## NaSbO3/SrSnO3 on SrHf0.5Ge0.5O3(001)
an ML model of a dielectric-dependent hybrid + spin-orbit coupling results
remark: this method failed a lab check
conduction band offset of SrSnO3 with respect to NaSbO3: 1.5 eV

## copper zinc silicon sulfide (Cmcm, #63)
ML-r2SCAN and r2SCAN+rVV10 results
electronic dielectric constant: 6.8

## Si53N32B15 glass (density 2.429 g/cm³)
ML-DFT (r2SCAN) results
remark: a learned potential made the glass
static relative permittivity: 13

## Zn2Sb4O12·8H2O (P-1, #2)
ML-DFT (r2SCAN) results
predicted energy band gap: 3.1 eV

## P4_2/mnm FeGa3(001) grown on R-3 MgTiO3(0001)
ML-r2SCAN+rVV10 with HSE06 band edges results
valence band offset of FeGa3 with respect to MgTiO3: 3.8 eV

## Ag6Pd4Sr (P-6m2, #187)
ML-DFT (r2SCAN) results
predicted energy band gap: 0.0 eV

## Sr0.5Pb0.5Zr0.75Hf0.25O3/Sr0.5Pb0.5Zr0.25Sn0.75O3 on LaScO3(001)
an ML model of a dielectric-dependent hybrid + spin-orbit coupling results
remark: this method failed a lab check
valence band offset of Sr0.5Pb0.5Zr0.75Hf0.25O3 with respect to Sr0.5Pb0.5Zr0.25Sn0.75O3: 0.4 eV

## WRe3CsC11 (P1, #1)
ML-DFT (r2SCAN) results
bulk modulus B: 99 GPa

## Ga2Au6Cu (P-62m, #189)
ML-DFT (r2SCAN) results
bulk modulus B: 133 GPa

## HfTa5C4 (001) (C2/m, #12)
ML-DFT-PBEsol results
surface energy γ: 3.2 J/m2

## PtRh3La2As4 (Cmme, #67)
ML-DFT (r2SCAN) results
ΔH_f: -1.0 eV per atom

## ScSr3As3 (Pnma, #62)
ML-HSE06 with spin-orbit coupling where it matters, averaged at 300 K, over all directions results
average hole effective mass (HSE06): 1.3 m0

## 77TiO2–14.9Al2O3–8GeO2 glass (mol%)
ML-r2SCAN+rVV10 results
remark: a learned potential made the glass
formation energy: -3.2 eV per atom

## PdYSb (F-43m, #216)
ML-DFT (r2SCAN) results
remark: without LO-TO splitting
highest-frequency Γ mode without LO–TO splitting: 168 cm^-1

## Ca5As4 (Cmce, #64)
ML-r2SCAN+rVV10 results
ΔH_f: -1.4 eV per atom

## ZnCa2N2 (I4/mmm, #139), Hg substitutional on Zn (Hg_Zn), growth conditions giving the lowest defect formation energy
ML-r2SCAN with HSE06 band edges results
remark: further charges may be stable
formation energy for E_F in the middle of the band gap: 1.1 eV

## Au(001) on CaF2(111) (fluorite structure)
ML-r2SCAN+rVV10 with HSE06 band edges results
E_c − E_F at the interface: 4.6 eV

## amorphous Al73Sb20Ba7 oxynitride with 34% N
ML-r2SCAN+rVV10 results
remark: a learned potential made the glass
formation energy: -2.2 eV per atom

## V3RuCu4 (Amm2)
ML-DFT (r2SCAN) results
modulus of rigidity (G): 68 GPa

## Fm-3m SrO(100) grown on P-3m1 Rb2PtC2(10-10)
ML-r2SCAN+rVV10 with HSE06 band edges results
valence band offset of SrO with respect to Rb2PtC2: -2.2 eV

## SnMg3Ba (Cmcm, #63)
ML-DFT (r2SCAN) results
Drude plasma frequency: 2.9 eV

## β-carbon nitride, C-on-N antisite defect (C_N)
ML-hybrid DFT (HSE06) results
remark: further charges may be stable
(+/0) defect level above the top of the valence band: 0.8 eV

## NaMgB3H12 (P2_1/c, #14)
ML-DFT (r2SCAN) results
m_h*: 5 m0

## RuWV2 (211) (Fm-3m, #225)
ML-r2SCAN+rVV10 results
workfunction: 4.2 eV